Crystal & Method & Remark & Estimated Tauc gap [eV] \\
\hline
amorphous SiAsSe (atomic ratio Si:As:Se = 30:35:35) & ML-r2SCAN with HSE06's shift & a learned potential made the glass; this method failed a lab check & 1.7 \\